Values estimated by a neural network for known or invented materials (not first-principles results):

[ML-r2SCAN with HSE06 band edges] ZnO(000-1) covered by ReSi (remark: this method failed a lab check): n-type barrier height = -0.02 eV
[ML-r2SCAN with HSE06 band edges] Si(110) covered by PdPb2, with Ir segregation (remark: this method failed a lab check): n-type barrier height = 0.66 eV
[ML-r2SCAN with HSE06 band edges] diamond(110) covered by ZrC (remark: this method failed a lab check): n-type barrier height = 4.23 eV
[ML-r2SCAN with HSE06 band edges] Si(110) covered by Rh2P, with B segregation (remark: this method failed a lab check): n-type barrier height = 0.66 eV
[ML-r2SCAN with HSE06 band edges] V3Si on β-Ga2O3(100) (remark: this method failed a lab check): n-type barrier height = 0.22 eV
[ML-r2SCAN with HSE06 band edges] c-BN(001) covered by ZrNi2Ga (remark: this method failed a lab check): n-type barrier height = 3.15 eV
[ML-r2SCAN with HSE06 band edges] ScH2 on Si(111) (remark: this method failed a lab check): n-type barrier height = 0.23 eV
[ML-r2SCAN with HSE06 band edges] GaN(10-10) covered by Mg (remark: this method failed a lab check): n-type barrier height = 1.21 eV